formula; symmetry; case; functional; remark; ε(0/-) − Ev [eV]
BaScAsRuO8; I41/amd; interstitial As; ML-r²SCAN with HSE06 band edges; further charges may be stable; 2.0